Machine-learning estimates, not calculations

{"compound": "hexagonal La₂O₃", "space_group": "P-3m1, trigonal", "system": "pair made of a C-on-La substitution and a B-on-La substitution (C_La–B_La)", "method": "ML-predicted HSE06", "E_bind ((B_La-C_La)⁺⁴ from B_La⁺¹ + C_La⁺³, positive means attraction) [eV]": 0.89}
{"compound": "cubic Y2O3", "space_group": "Ia-3", "system": "Li on Y's site next to Zn on Y's site", "method": "ML-estimated HSE06", "E_bind ((Li_Y-Zn_Y)⁰ from Li_Y⁰ + Zn_Y⁰, positive means attraction) [eV]": 1.27}
{"compound": "h-BN", "space_group": "P6₃/mmc, hexagonal", "system": "pair made of a Zr-on-B substitution and a F-on-N substitution (Zr_B–F_N)", "method": "ML-estimated HSE06", "remark": "shallow levels aren't counted", "(-1/-2) double acceptor level above the valence band [eV]": 5.43}
{"compound": "alpha-quartz GeO₂", "space_group": "P3₁21, trigonal", "system": "pair made of a vacant Ge site and a Zn-on-Ge substitution (Va_Ge–Zn_Ge)", "method": "estimated HSE06", "remark": "shallow levels aren't counted", "(+1/0) donor level above the valence band [eV]": 0.9}
{"compound": "tetragonal SrTiO3", "space_group": "I4/mcm", "system": "C on Sr's site next to Sc on Ti's site", "method": "estimated HSE06", "remark": "shallow levels aren't counted", "(+1/-1) transition level above the valence band [eV]": 2.37}
{"compound": "2H-WSe₂", "system": "pair made of a Sc-on-W substitution and a Ni-on-W substitution (Sc_W–Ni_W)", "method": "estimated HSE06", "E_bind ((Ni_W-Sc_W)⁰ from Ni_W⁰ + Sc_W⁰, positive means attraction) [eV]": 0.45}
{"compound": "alpha-Al₂O₃", "system": "pair made of a Sn-on-Al substitution and a Sc-on-Al substitution (Sn_Al–Sc_Al)", "method": "surrogate HSE06", "E_bind ((Sc_Al-Sn_Al)⁺¹ from Sc_Al⁰ + Sn_Al⁺¹, positive means attraction) [eV]": 0.1}
{"compound": "SiGe", "space_group": "F-43m", "system": "S migration by the interstitial mechanism, ordered zinc-blende, charge +1", "method": "ML-predicted r2SCAN", "migration barrier [eV]": 1.35}
{"compound": "diamond-cubic Ge", "system": "Bi–vacancy pair (E center) (Va_Ge–Bi_Ge)", "method": "ML-estimated HSE06", "E_bind ((Bi_Ge-Va_Ge)⁻¹ from Bi_Ge⁺¹ + Va_Ge⁻², positive means attraction) [eV]": 1.48}
{"compound": "SiC", "space_group": "P63mc", "system": "Co migration by the interstitial mechanism, 4H, charge 0", "method": "estimated HSE06", "migration barrier [eV]": 1.34}
{"compound": "o-HfO₂", "space_group": "Pca2₁, orthorhombic", "system": "pair made of C at an interstitial site and an Ag-on-Hf substitution (Cᵢ–Ag_Hf)", "method": "estimated HSE06", "E_bind (neutral pair from neutral constituents, positive means attraction) [eV]": 7.23}
{"compound": "anatase TiO2", "space_group": "I41/amd", "system": "Ag on Ti's site next to N on O's site", "method": "ML-predicted HSE06", "E_bind (neutral pair from neutral constituents, positive means attraction) [eV]": 3.58}
{"compound": "cubic GaSb", "system": "pair made of a vacant Sb site and an O-on-Sb substitution (Va_Sb–O_Sb)", "method": "ML-HSE06", "E_bind ((O_Sb-Va_Sb)⁰ from O_Sb⁺¹ + Va_Sb⁻¹, positive means attraction) [eV]": 0.95}
{"compound": "monoclinic ZrO₂", "system": "pair made of a Re-on-Zr substitution and a Cl-on-O substitution (Re_Zr–Cl_O)", "method": "ML-predicted HSE06", "remark": "shallow levels aren't counted", "(-1/-2) double acceptor level above the valence band [eV]": 4.84}
{"compound": "CdTe (cadmium telluride)", "space_group": "F-43m, cubic", "system": "migration of the Cr interstitial, zinc-blende, charge state +1", "method": "estimated HSE06", "migration barrier [eV]": 0.49}
{"compound": "ZnO (zinc oxide)", "space_group": "P6₃mc, hexagonal", "system": "migration of the N interstitial, wurtzite, charge state +3", "method": "surrogate r2SCAN", "migration barrier [eV]": 1.37}